Estimates, from a fitted model

# ML-estimated enthalpy of formation from the elements [eV/atom]; ML-estimated bulk modulus [GPa]
NbSi4 | -0.37, 164
Fe2LaSi10 (Cmcm) | -0.31, 130
CsFe2O10Sb3 | -1.72, 99
CCu2 (Pnnm) | 0.48, 138
Cs3CoBi2I6Br5 | -1.03, 12.6
MoTe14 | -0.01, 24.3
COSe | -0.38, 5.9
Nb2NiF12 | -3.01, 21.3